Values estimated by a neural network (not calculations)

With ML-HSE06 with spin–orbit coupling, we obtain for the MgS–ZnMgSe (75% Zn) heterointerface, coherently strained to (001)-oriented InP (remark: this method failed a lab check) an electron barrier from the first layer into the second of -0.6 eV.
With ML-r²SCAN, we obtain for hexagonal WRu3 in P-6m2 a resistivity at 300 K of 18 μΩ cm.
Calculations on interstitial P in BeSiAsP in Pmm2 (in the growth that favours it most) with ML-r2SCAN with HSE06 band edges (remark: further charges may be stable) yield a formation energy with Fermi level in mid gap of 4.0 eV.
With ML-r2SCAN+rVV10, we obtain for Pm-3m YZn(100) on Fd-3m C(100) (remark: this method failed a lab check) a work of separation of 4.5 J/m².
Calculations on a NbRh contact to AlGaAs2(110) with ML-r²SCAN yield an interface energy of 0.6 J/m².
With ML-r2SCAN+U, we obtain for triclinic NiFeTi2O6 in P1 a hole mass of 30 m_e.
Calculations on interstitial hydrogen in orthorhombic CuC2N3 (copper(I) dicyanamide) in Cmcm with ML-HSE (remark: further charges may be stable) yield a transition level above valence band (0/-1) of 2.0 eV.
Calculations on La3CS2 in Fddd with ML-r²SCAN yield a plasma frequency of 3.2 eV.
With ML-r2SCAN+U, we obtain for monoclinic Fe3O3(OH)3·H2O in P21 a bulk modulus of 109 GPa.
With ML-r2SCAN+rVV10, we obtain for orthorhombic CsNaHgS2 in Cmme a hole mass of 1.8 m_e.
Calculations on orthorhombic CSrAl2B2N6 in Pmc21 with ML-HSE yield an estimated band gap of 4.1 eV.
Calculations on monoclinic La8Sn2O15 in C2/c with ML-r²SCAN yield a formation energy of -3.3 eV/atom.
With ML-r2SCAN+U, we obtain for the (001) surface of Bi7Cu16TaO32 in C2 a surface energy of 0.9 J/m2.
Calculations on a nitrogen dopant on a sulfur site in rhombohedral KNdS2 in R-3m with ML-r2SCAN+rVV10 with HSE06 band edges (remark: further charges may be stable; 4f levels left out) yield a transition level above valence band (0/-1) of 1.0 eV.
Calculations on hexagonal Hf6CuAs2 in P-62m with ML-r²SCAN yield a plasma frequency of 3.3 eV.
With ML-r²SCAN, we obtain for trigonal NaFe12V6 in P-31m a bulk modulus of 103 GPa.
Calculations on the (11-20) surface of Ga2AsP in R3m (from the bulk band edges) with ML-r2SCAN+rVV10 yield an ionization potential of 5.2 eV.
Calculations on a neutral boron vacancy in orthorhombic NaNbB2O6 in Cmc21 (B-rich) with ML-r²SCAN yield a formation energy of 9.0 eV.
Calculations on rhombohedral GdF (0001) in R-3m with ML-RPBE yield an adsorption energy of N by RPBE of -1.2 eV.
Calculations on a neutral silicon vacancy in cubic CaPtSi in P213 (Si-rich) with ML-r²SCAN yield a formation energy of 2.9 eV.
Calculations on orthorhombic Cu2ThSe3 (170) in Cmcm with ML-RPBE yield an adsorption energy of S by RPBE of 0.0 eV.
Calculations on tetragonal YRhCu2 in I4/mmm with ML-r²SCAN yield an estimated band gap of 0.0 eV.
With ML-r²SCAN, we obtain for tetragonal ScV4C4 in I4/m a plasma energy in r2SCAN of 3.4 eV.
With ML-r2SCAN+rVV10, we obtain for rhombohedral RbAmS2 in R-3m a bulk modulus of 42 GPa.